Calculated results with some random noise added

* monoclinic HfO2, Sn on Hf's site next to interstitial O: approximate HSE06 thermodynamic charge transition level (+1/0) from the valence band 1.61 eV